Compound  Symmetry  System  Method  Remark  Result
Ba11Sr4PdO16  I4/mmm  (110) surface, from the bulk band edges  ML-r2SCAN  -  ionization potential (IP) 2.98 eV
Au solute in Ru at 550 K  -  -  ML-r2SCAN  -  GB segregation free energy -0.71 eV
rhombohedral ordered Hf8Si2.5Ge2.5P4S  No. 166  -  ML-r2SCAN  -  ΔH_f -1.07 eV atom⁻¹
Cmcm CaPtO3(010) on P-3m1 HfS2(0001)  -  -  ML-r²SCAN+rVV10  this method failed a lab check  W_sep 0.87 J/m^2